Machine-learning estimates, not calculations

{"formula": "Ba(110) on N-terminated Ti₃AlN(111)", "xc": "ML-r2SCAN+rVV10", "remark": "this method has passed no lab check, and failed one on pairs that react", "work of separation [J m⁻²]": 1.82}
{"formula": "film of PtCoO₂(0001) [R3̄m] on CaZn₂As₂(101̄1) [P3̄m1]", "xc": "ML-r2SCAN+rVV10", "remark": "this method failed a lab check: work of separation", "work of separation [J m⁻²]": 3.06}
{"formula": "film of YGa₂(0001) [P6/mmm] on ZrB₂(101̄1) [P6/mmm]", "xc": "ML-r2SCAN+rVV10", "work of separation [J m⁻²]": 2.57}
{"formula": "Be(0001) on VC(001)", "xc": "ML-r2SCAN+rVV10", "remark": "this method has passed no lab check, and failed one on pairs that react", "work of separation [J m⁻²]": 2.6}
{"formula": "film of ZnPtF₆(011̄2) [R3̄] on GaN(101̄0) [P6₃mc]", "xc": "ML-r2SCAN+rVV10", "work of separation [J m⁻²]": 1.12}
{"formula": "P4132 Nb3Al2C(100) on Cmcm HfSi2(001)", "xc": "ML-r2SCAN+rVV10", "work of separation [J m⁻²]": 3.25}
{"formula": "film of ZrGeO₄(001) [I4₁/a] on K₂SnCl₆(100) [Fm3̄m]", "xc": "ML-r2SCAN+rVV10", "work of separation [J m⁻²]": 0.35}
{"formula": "film of Ti(0001) [P6₃/mmc] on CdP₂(010) [Pna2₁]", "xc": "ML-r2SCAN+rVV10", "remark": "this method failed a lab check: work of separation", "work of separation [J m⁻²]": 2.82}
{"formula": "film of V₈N(110) [P4₂/mnm] on PbS(100) [Fm3̄m]", "xc": "ML-r2SCAN+rVV10", "remark": "this method failed a lab check: work of separation", "work of separation [J m⁻²]": 3.06}
{"formula": "film of Ru₇B₃(0001) [P6₃mc] on C(0001) [P6₃/mmc]", "xc": "ML-r2SCAN+rVV10", "work of separation [J m⁻²]": 1.14}
{"formula": "film of Gd₂Sn₂O₇(110) [Fd3̄m] on Ca₂Nb₂O₇(110) [Fd3̄m]", "xc": "ML-r2SCAN+rVV10", "work of separation [J m⁻²]": 2.58}
{"formula": "film of Zr₂Ni(211) [I4/mcm] on NbAu₂(101̄1) [P6/mmm]", "xc": "ML-r2SCAN+rVV10", "work of separation [J m⁻²]": 4.02}
{"formula": "film of BeS(100) [F4̄3m] on AlF₃(011̄2) [R3̄c]", "xc": "ML-r2SCAN+rVV10", "work of separation [J m⁻²]": 1.46}
{"formula": "film of V₈N(100) [P4₂/mnm] on Na(100) [Im3̄m]", "xc": "ML-r2SCAN+rVV10", "work of separation [J m⁻²]": 1.37}
{"formula": "Ga(010) on Ta₂O₅(100)", "xc": "ML-r2SCAN+rVV10", "remark": "this method failed a lab check: a work of adhesion's change between two substrates", "work of separation [J m⁻²]": 0.67}
{"formula": "film of FeCo(110) [Pm3̄m] on Mo₂N(100) [I4₁/amd]", "xc": "ML-r2SCAN+rVV10", "work of separation [J m⁻²]": 3.87}
{"formula": "film of HfSiO₄(100) [I4₁/amd] on BeS(111)A [F4̄3m]", "xc": "ML-r2SCAN+rVV10", "work of separation [J m⁻²]": 1.21}
{"formula": "P6/mmm La10Si8O3(10-10) on R-3 La4Ti3O12(01-12)", "xc": "ML-r2SCAN+rVV10", "remark": "this method failed a lab check: work of separation", "work of separation [J m⁻²]": 1.63}
{"formula": "film of Na(111) [Im3̄m] on LaB₆(111) [Pm3̄m]", "xc": "ML-r2SCAN+rVV10", "work of separation [J m⁻²]": 1.11}
{"formula": "film of MoP(101̄0) [P6̄m2] on BaS(100) [Fm3̄m]", "xc": "ML-r2SCAN+rVV10", "remark": "this method failed a lab check: work of separation", "work of separation [J m⁻²]": 0.68}
{"formula": "I-42d AgInSe2(110) on Pnnm OsSb2(010)", "xc": "ML-r2SCAN+rVV10", "work of separation [J m⁻²]": 1.05}
{"formula": "film of V₃Sb(100) [Pm3̄n] on Ta₃Al₂C(100) [P4₁32]", "xc": "ML-r2SCAN+rVV10", "work of separation [J m⁻²]": 4.6}
{"formula": "film of Ir₂Si(001) [Pnma] on Ti(0001) [P6₃/mmc]", "xc": "ML-r2SCAN+rVV10", "work of separation [J m⁻²]": 5.6}
{"formula": "Tl(0001) on CaCO₃(101̄4)", "xc": "ML-r2SCAN+rVV10", "remark": "this method failed a lab check: a work of adhesion's change between two substrates", "work of separation [J m⁻²]": 0.4}
{"formula": "film of W(110) [Im3̄m] on WSi₂(001) [I4/mmm]", "xc": "ML-r2SCAN+rVV10", "work of separation [J m⁻²]": 4.84}
{"formula": "film of Ta₂N(0001) [P3̄1m] on ThSe₂(001) [Pnma]", "xc": "ML-r2SCAN+rVV10", "remark": "this method failed a lab check: work of separation", "work of separation [J m⁻²]": 2.57}
{"formula": "film of Fe₄N(100) [Pm3̄m] on Ta₂B(101) [I4/mcm]", "xc": "ML-r2SCAN+rVV10", "work of separation [J m⁻²]": 4.99}
{"formula": "film of Li₂PdO₂(011) [Immm] on AlTaO₄(001) [Pbcn]", "xc": "ML-r2SCAN+rVV10", "work of separation [J m⁻²]": 0.64}
{"formula": "film of CdO(100) [Fm3̄m] on C(100) [Fd3̄m]", "xc": "ML-r2SCAN+rVV10", "work of separation [J m⁻²]": 3.19}
{"formula": "film of BaPd(010) [Cmcm] on NiB(010) [Cmcm]", "xc": "ML-r2SCAN+rVV10", "work of separation [J m⁻²]": 1.38}
{"formula": "film of Ta₃Al₂C(100) [P4₁32] on NbN(100) [Fm3̄m]", "xc": "ML-r2SCAN+rVV10", "work of separation [J m⁻²]": 3.68}
{"formula": "film of YCu₅(0001) [P6/mmm] on Na(111) [Im3̄m]", "xc": "ML-r2SCAN+rVV10", "work of separation [J m⁻²]": 1.36}